Hg₁₂Te₂S (space group I4₁/amd) by ML-r2SCAN -> states at Fermi level 0.21 per eV per atom
Pd₆Ag₃Ga (space group P2₁/m) by ML-r2SCAN -> states at Fermi level 0.38 per eV per atom